# A fitted model's guesses for real and hypothetical materials (not first-principles results)

Crystal	Theory	Remark	Separation work [J/m2]
Ca₂GeO₄(101)/CaS(100) stack	ML-r²SCAN+rVV10	this method failed a lab check	0.9